Rough figures, taken from calculations and perturbed at random.

In the case of largely disordered Ba3Re on amorphous HfO2 with 7 O/nm² between them (remark: a learned potential made the glass), the unrelaxed work of separation from approximate r2SCAN meta-GGA is 2.53 J/m2.
System: a Ta3Ni gate on a-ZrO2 (remark: a learned potential made the glass); functional: approximate r2SCAN meta-GGA; unrelaxed work of separation: 3.7 J/m2.
This section concerns monolayer PtTe2 on Re(0001), whose unrelaxed work of separation W_sep in approximate r2SCAN+rVV10 is about 1.7 J/m2.
Based on approximate r2SCAN+rVV10, the unrelaxed work of separation W_sep for the NbS2/monolayer WS2 contact is estimated at 0.01 J/m2.
Property: unrelaxed work of separation; system: a crystalline Ru gate on a-HfSiO4 (remark: a learned potential made the glass); approximate r2SCAN meta-GGA value: 0.4 J/m2.
Result for monolayer HfSe2 on Co(10-10), approximate r2SCAN+rVV10 level, unrelaxed work of separation W_sep: 0.71 J/m2.
If approximate r2SCAN meta-GGA is used for a crystalline NbYC2 gate on a-Al2O3, interfacial oxygen 4.5 nm⁻² (remark: a learned potential made the glass), the resulting unrelaxed work of separation is about 2.5 J/m2.
In the approximate r2SCAN+rVV10 description of the Ti(11-20)/monolayer PtSe2 contact (remark: the sheet didn't stay whole), the unrelaxed work of separation W_sep is 7.46 J/m2.
In the approximate r2SCAN+rVV10 description of the Co(0001)/monolayer SnS2 contact (remark: the sheet didn't stay whole), the unrelaxed work of separation W_sep is 2.76 J/m2.
For reference, the approximate r2SCAN meta-GGA unrelaxed work of separation for a crystalline PdRu gate on a-ZrO2 (remark: a learned potential made the glass) is about 1.30 J/m2.
In approximate r2SCAN+rVV10, the unrelaxed work of separation W_sep associated with the ZrN(100)/monolayer GaS contact (remark: the sheet didn't stay whole) is about 1.79 J/m2.
Q: What is the approximate r2SCAN meta-GGA unrelaxed work of separation for a crystalline Au3Cu gate on a-Al2O3 (remark: a learned potential made the glass)? A: 0.58 J/m2.
Checked the approximate r2SCAN meta-GGA unrelaxed work of separation for Fe3Si on amorphous ZrO2 (remark: a learned potential made the glass) and got 2.24 J/m2.
